Rough figures, taken from calculations and perturbed at random

At the approximate HSE06 level, substitutional S on the O site with Zr at a site normally held by Si as its nearest neighbour in α-quartz SiO2 (remark: some electrons of S_O–Zr_Si(-2) may be the host's own) shows an energy gain upon S_O(0) + Zr_Si(-1) + e⁻ → S_O–Zr_Si(-2) of 1.56 eV.

According to approximate HSE06, Hf on Al's site next to Zr on Al's site in alpha-Al2O3 (remark: some electrons of Hf_Al–Zr_Al(-3) may be the host's own) has a transition level for -2/-3 relative to the VBM of 7.82 eV.

According to approximate r2SCAN, the interstitial O atom in charge state 0 in InP [F-43m] (zinc-blende) has a diffusion barrier (in all three dimensions) of 2.06 eV.

At the approximate HSE06 level, a N atom occupying an O site paired with Sr in place of one Hf atom in polar orthorhombic HfO2 (remark: the host may rearrange around N_O–Sr_Hf(+5); N_O–Sr_Hf(+5) may not be converged; the host may rearrange around N_O–Sr_Hf(+3)) shows a +5/+3 level, VBM-referenced of 1.25 eV.

At the approximate HSE06 level, calcium in place of one aluminum atom in wurtzite AlN [P63mc] shows a 0/-1 charge-state transition energy above the VBM of 0.7 eV.

At the approximate HSE06 level, F_O with a neighbouring V_O carrying total charge +1 in ZrSiO4 [I41/amd] (zircon-type) (remark: At the highest saddle the closed shell isn't the lowest electronic state) shows an energy barrier for diffusion (excluding formation) (in all three dimensions) of 4.47 eV.

According to approximate r2SCAN, the Ge interstitial [0] in HfZrO4 (ordered ferroelectric) has a migration barrier (along [0 0 1]) of 1.8 eV.

According to approximate HSE06, an interstitial H atom and the H interstitial side by side in zinc-blende AlAs [F-43m] has a fixed-charge binding energy for H_i(-1) + H_i(+1) → H_i–H_i(0) of 1.78 eV.

According to approximate HSE06, the C-on-S substitution in the first coordination shell of O at a site normally held by S in 2H-WS2 has a Fermi-level-dependent binding energy at the conduction band's bottom of -0.23 eV.

According to approximate HSE06, N substituting for Ge paired with substitutional P on the Ge sublattice in diamond-cubic Ge has a binding energy, neutral complex from neutral partners of 1.33 eV.

According to approximate HSE06, substitutional Hf on the In site next to a vacancy left by a missing In atom in cubic In2O3 (remark: Hf_In–v_In(+2) can rearrange into a lower defect; the host may rearrange around Hf_In–v_In(+2); the host may rearrange around v_In(+1)) has a defect-pair binding energy for Hf_In(+1) + v_In(+1) → Hf_In–v_In(+2) of 0.24 eV.

According to approximate HSE06, a complex of one Be atom in place of a host Ga atom and a vacancy left by a missing O atom at nearest-neighbour separation in beta-Ga2O3 [C2/m] has a +1/-1 level, VBM-referenced of 4.01 eV.